# Output of a DFT surrogate for possibly hypothetical materials (not simulated directly)

formula & symmetry & method & remark & result \\
\hline
C15H16N2O3 & P-1 & ML-r²SCAN+rVV10 & - & modulus of elasticity in tension 15 GPa \\
ZrMoSn5 & P4/mmm & ML-r²SCAN & - & stiffness matrix element C33 141 GPa \\
FePSe3 & P-1 & ML-r²SCAN+rVV10 & - & net magnetic moment μ 0.00 μ_B/atom \\
GaAs/Al0.25Ga0.75As0.625Sb0.375 interface, pseudomorphic on Si0.375Ge0.625(001) & - & ML-HSE06 + SOC & - & predicted bandgap of Al0.25Ga0.75As0.625Sb0.375 1.1 eV \\
Y2Sn3BIr2Ru2 & P-1 & ML-r²SCAN & - & largest principal plasma frequency 3.7 eV \\
BiRu2 & Fd-3m & ML-r²SCAN & probably metallic, and in good metals electrons carry most of the heat & minimum lattice contribution to the thermal conductivity 0.62 W/m·K \\
Y6TaAlCu2Pd5 & P-62m & ML-r²SCAN & - & reflectance at 450 nm 47 % \\
Zr5ScSb3 & P6_3/mcm & ML-r²SCAN & - & Debye temperature from the mean phonon frequency 291 K \\
Ba8CuZn7As8F8 & I-4m2 & ML-r²SCANh & - & density 5.9 g/cc \\
DyTiMn3Cu3O4 & P-3m1 & ML-r²SCAN & 4f moments left out & degree of transport spin polarisation -9 % \\
NaScP2S6 & Fdd2 & ML-r²SCAN & - & maximum longitudinal piezoelectric modulus e 0.1 C/m² \\
TiV3Mo4 & P4/mmm & ML-r²SCAN & - & square root of the mean-square Fermi velocity 5.4 ×10⁵ m/s \\
LiW8O12(VO4)8 & P-1 & ML-r²SCAN+U & - & net magnetic moment μ 0.02 μ_B/atom \\
AgSr2GaO4 & P4_2/mmc & ML-r²SCAN + SOC & - & Eg (r2SCAN+SOC) 1.6 eV \\
BaAl4S7 & Pmn21 & ML-r²SCAN & - & unsigned hydrostatic piezo coefficient dh 2.3 pC/N \\
Li3OsO4(ON)2 & P2_1/m & ML-r²SCAN & - & stiffness matrix element C11 92 GPa \\